At the ML-r²SCAN level, a-SiO2 with a bismuth metal gate (remark: a learned potential made the glass) shows a unrelaxed work of separation of 0.04 J/m².
According to ML-r²SCAN+rVV10, the interface between copper(111) and Al-terminated aluminium diboride-type aluminum diboride (10−14) (remark: this method failed a lab check) has a work of separation of 2.78 J/m².
According to ML-r²SCAN, a (0001)-oriented surface of Zr4SiSb2 (P63/mmc) has a work function of 3.41 eV.
At the ML-r²SCAN level, a (10-11)-oriented surface of Sr3Sc2TeO9 (P-3m1) (from the bulk band edges) shows an ionization potential of 4.83 eV.